Machine-learning estimates, not calculations

The Sc-on-Mg substitution as a nearest neighbour of substitutional As on the Mg site in rock-salt MgO was studied in ML-estimated HSE06, where its binding energy (positive if they attract) (between neutral defects) equals 2.25 eV.